formula  space group  case  theory  total energy change on exchanging the positions of two nearby atoms [eV]
tetragonal TiYbN2  P4/mmm  Yb–Ti antisite pair, charge: 0  ML-r²SCAN  0.47